ML estimates for possibly hypothetical materials (not calculations).

* NaCN2H6 (space group P21/c): ML-DFT (r2SCAN) (remark: without LO-TO splitting) highest optical phonon frequency at Γ 3592 1/cm
* SnTi14GeO24 (space group Pm, #6): ML-DFT (r2SCAN) shear modulus 51 GPa
* crystalline TiZrN2 in contact with amorphous Al2O3: ML-DFT (r2SCAN) (remark: a learned potential made the glass; this method failed a lab check) metal gate effective work function 3.21 eV
* Al2Sc12Hf10C4N17 (space group P-3m1, #164): ML-DFT (r2SCAN) estimated energy gap 0.00 eV
* ScAsO4 (space group I41/amd, #141), carbon at the arsenic position: ML-hybrid DFT (HSE06) (remark: further charges may be stable) E(1+/0) - E_VBM 0.97 eV
* cesium lead tin fluoride Cs8Pb7SnF24 (space group P212121, #19): ML-r2SCAN+rVV10 bulk elastic modulus 32.9 GPa
* thallium tin bromide TlSnBr3 (space group R3c, #161): ML-r2SCAN+rVV10 electron effective mass m* 0.97 m0
* barium zinc antimonide Ba2ZnSb2 (space group Ibam, #72), potassium at the barium position: ML-r2SCAN+rVV10 with HSE06 band edges (remark: further charges may be stable) E(0/1−) - E_VBM 0.02 eV
* Na2TeO4 (space group P-62m): ML-DFT (r2SCAN) ε∞ (r2SCAN) 2.96
* ordered Cd0.2Zn0.8Te (space group P3m1, #156), yttrium at the tellurium position: an ML model of the study of a defect (r2SCAN+rVV10, against HSE06's band edges, with one trapped carrier's self-interaction removed) (remark: further charges may be stable) formation energy of the defect with the Fermi level at mid-gap, under growth conditions that favour it 2.94 eV
* Sc2CF2 (space group P-3m1, #164), boron at the carbon position: ML-r2SCAN+rVV10 with HSE06 band edges (remark: further charges may be stable) E(0/1−) - E_VBM 1.11 eV
* amorphous SiB0.257C0.068N0.027 (ρ = 2.080 g/cm³): ML-DFT (r2SCAN) (remark: a learned potential made the glass) ε(0) 18.0